These calculated values have been blurred a little, so none is exact

approximate HSE predicts that a nearest-neighbor Al$_{\mathrm{C}}$–As$_{\mathrm{C}}$ pair in diamond (carbon) (remark: at or just beyond a band edge in HSE06) has a (0/2−) thermodynamic transition level above the valence band edge of 5.36 eV.